Output of a DFT surrogate (not first-principles results)

ML-DFT (r2SCAN) predicts that HfTaGa3FeRu2 (space group P-42m) has a mean sound speed of 3.01 km/s.